At the ML-r2SCAN+rVV10 level, S and In on each other's sites in In5S7 (C2/m) (charge: 0) shows a formation energy of a close antisite pair of 2.30 eV.
According to ML-r2SCAN+rVV10, As2OF8 (C2/m) has a CBM effective mass of 0.83 m₀.
According to an ML model of the study of adsorption in HSE06+D4 (starting from r2SCAN+rVV10's structures), the (110) surface of Pd3AgS (Pma2) has an energy of adsorption of CO from the D4-corrected HSE06 hybrid functional of -1.81 eV.
According to ML-r2SCAN+rVV10, a-Zn0.65Hf0.31Si0.04O1.35 (remark: a learned potential made the glass) has a ΔE_form of -2.45 eV per atom.